compound & space group & theory & cohesive energy [eV/atom] \\
\hline
orthorhombic CdBaKPTe & Cmc21, no. 36 & ML-r2SCAN+rVV10 & 3.19 \\
Ba6ZrGeO2 & R32 & ML-DFT (r2SCAN) & 4.02 \\
Fe5CoMnSb & Pmm2 & ML-DFT (r2SCAN) & 4.20 \\
orthorhombic RuMo5W6 & Immm, no. 71 & ML-DFT (r2SCAN) & 6.87 \\
monoclinic AgRhMg & Cm, no. 8 & ML-DFT (r2SCAN) & 3.57 \\
La10In3Te3 & P-62m & ML-r2SCAN+rVV10 & 4.49 \\
tetragonal PtMgTeO6 & P42nm, no. 102 & ML-DFT (r2SCAN) & 4.36 \\
monoclinic BaAsP & P21, no. 4 & ML-r2SCAN+rVV10 & 3.92 \\
orthorhombic Al3Hf2Sc3 & Immm, no. 71 & ML-DFT (r2SCAN) & 4.82 \\
orthorhombic NiW12Si3 & Pmmm, no. 47 & ML-DFT (r2SCAN) & 7.27 \\
rhombohedral BeK2GeC2 & R-3m, no. 166 & ML-DFT (r2SCAN) & 3.96 \\
tetragonal RhMo2 & I4/mmm, no. 139 & ML-DFT (r2SCAN) & 5.65 \\
monoclinic Sr5Hg7Ag2Nb2S4 & P2, no. 3 & ML-DFT (r2SCAN) & 3.08 \\
hexagonal KCs2Sb & P63/mmc, no. 194 & ML-r2SCAN+rVV10 & 1.88 \\
Ba2ScAg5Te6 & C2/m & ML-DFT (r2SCAN) & 3.51 \\
ReFeSi & Pm & ML-DFT (r2SCAN) & 5.86 \\
orthorhombic Al2ZrCe2 & Cmmm, no. 65 & ML-DFT (r2SCAN) & 4.52 \\
hexagonal Ga2Pd6Ge & P-62m, no. 189 & ML-DFT (r2SCAN) & 4.36 \\
orthorhombic Mg4Au3Ag4 & Immm, no. 71 & ML-DFT (r2SCAN) & 2.91 \\
tetragonal RhNiNb2 & P4/mmm, no. 123 & ML-DFT (r2SCAN) & 6.03 \\
cubic Sn3RaKAs9 & F-43m, no. 216 & ML-DFT (r2SCAN) & 3.01 \\
LaZnBi2 & Cmce & ML-r2SCAN+rVV10 & 3.33 \\
tetragonal Al4SrSb2O12 & I4/m, no. 87 & ML-DFT (r2SCAN) & 5.64 \\
tetragonal CuIn9SrGeB & I-4m2, no. 119 & ML-DFT (r2SCAN) & 2.93 \\